formula  symmetry  case  method  close anti-site pair energy [eV]
orthorhombic copper(II) diphosphate  Fdd2  pair of Cu_P and P_Cu antisite defects, charge: 0  ML-r2SCAN  3.73